According to ML-HSE06 on a learned potential's paths, migration of the Sr vacancy in SrTe₂ (strontium telluride) (space group I4/mcm, tetragonal) (ion charge: 2, path: the easiest) has a migration barrier of 0.89 eV. According to an ML model of a dielectric-dependent hybrid + spin-orbit coupling, a Sr₀.₅Pb₀.₅Zr₀.₇₅Ti₀.₂₅O₃/SrZrO₃ heterostructure, pseudomorphic on Ba₀.₅Sr₀.₅ZrO₃(001) (remark: this method failed a lab check) has a hole barrier from the first layer into the second of 1.18 eV. At the ML-DFT-r2SCAN level, crystalline Zr₃WN₄ deposited on a-HfO₂ (remark: a learned potential made the glass) shows a unrelaxed work of separation of 1.77 J/m². According to ML-DFT-r2SCAN, SnZn₃GeSb₅P (space group P-1, triclinic) has a bulk modulus of 50.5 GPa.